Estimated by a model fitted to DFT

Compound, Method, Remark, W_sep [J m⁻²]
tetragonal TiGa₃(101)/hexagonal TiSe(101̄0) interface, ML-r2SCAN+rVV10, -, 1.78
hexagonal MnAs(101̄0)/TaN(101̄1) [P6̄m2] interface, ML-r2SCAN+rVV10, -, 2.53
P4/nmm BiOI(001) on I4/mcm AgAuF4(110), ML-r2SCAN+rVV10, -, 0.33
cubic LaZn(100)/rhombohedral B₆O(101̄1) interface, ML-r2SCAN+rVV10, this method failed a lab check: work of separation, 3.49
F-43m BAs(100) on F-43m InSb(100), ML-r2SCAN+rVV10, -, 1.13
Pt₃Sn(111)/TaN-terminated ε-Fe2N-structured Ta₂N(1̄21̄1) interface, ML-r2SCAN+rVV10, "this method has passed no lab check, and failed one on pairs that react", 3.87
P21/m TiS3(10-1) on I4/mmm Bi2O2Se(103), ML-r2SCAN+rVV10, -, 0.53
hexagonal LaCu₂(101̄1)/tetragonal ZnAl₂Se₄(100) interface, ML-r2SCAN+rVV10, this method failed a lab check: work of separation, 1.01
tetragonal CuInSe₂(101)/hexagonal MoSe₂(0001) interface, ML-r2SCAN+rVV10, -, 0.22
tetragonal NbAs(001)/hexagonal CuI(101̄0) interface, ML-r2SCAN+rVV10, this method failed a lab check: work of separation, 2.04
cubic Ta(100)/cubic SrSe(100) interface, ML-r2SCAN+rVV10, this method failed a lab check: work of separation, 0.98
Sr(111)/Si₃N₄(101̄0) (α-silicon nitride type) interface, ML-r2SCAN+rVV10, this method failed its lab check, 2.28
cubic Cu₃Au(111)/tetragonal CuAu(110) interface, ML-r2SCAN+rVV10, -, 2.85
tetragonal CoSn₂(100)/cubic Ni(100) interface, ML-r2SCAN+rVV10, -, 2.56
hexagonal Hf₅Al₃N(0001)/hexagonal Pt₂B(0001) interface, ML-r2SCAN+rVV10, -, 4.82
rhombohedral NaN₃(112̄0)/orthorhombic SrZnO₂(001) interface, ML-r2SCAN+rVV10, -, 0.96
cubic YMg(100)/hexagonal MoC(112̄0) interface, ML-r2SCAN+rVV10, -, 3.27
cubic YH₂(111)/tetragonal In(101) interface, ML-r2SCAN+rVV10, -, 1.28
I41md NbAs(001) on Pm-3m FeNi3(110), ML-r2SCAN+rVV10, -, 5.29
orthorhombic ScGe₂(021)/cubic Co₂FeAl(110) interface, ML-r2SCAN+rVV10, -, 2.95
I4/mmm Mn2Au(110) on R-3c AlF3(10-11), ML-r2SCAN+rVV10, this method failed a lab check: work of separation, 0.85
orthorhombic Ta₅B₆(010)/cubic CoAl(100) interface, ML-r2SCAN+rVV10, -, 6.49
Rh(001)/MnP-structured NiGe(210) interface, ML-r2SCAN+rVV10, "this method has passed no lab check, and failed one on pairs that react", 3.77
hexagonal AuSn(101̄1)/cubic Nb₃Al₂C(100) interface, ML-r2SCAN+rVV10, -, 2.73